Machine-learning estimates, not calculations

| compound | method | remark | work of separation [J/m²] |
|---|---|---|---|
| ThTe(110) covered by NiAl(110) | estimated r2SCAN+rVV10 | - | 2.13 |
| Al3Sc(111) on AlN(11−20) (wurtzite structure) | estimated r2SCAN+rVV10 | this method failed its lab check | 2.06 |
| hexagonal La(0001) covered by LaPt2(111) | estimated r2SCAN+rVV10 | - | 2.56 |
| Cr3C2(100) covered by Ta(110) | estimated r2SCAN+rVV10 | - | 5.18 |
| SrSb2O6(10-11) covered by Cu2GeTe3(121) | estimated r2SCAN+rVV10 | this method failed a lab check: work of separation | 0.75 |
| CrB(010) covered by BaMoO3(100) | estimated r2SCAN+rVV10 | - | 5.63 |
| tetragonal BaTiO3(110) covered by SrPd2(110) | estimated r2SCAN+rVV10 | this method failed a lab check: work of separation | 1.35 |
| PtGe2(110) covered by ScAs(100) | estimated r2SCAN+rVV10 | - | 1 |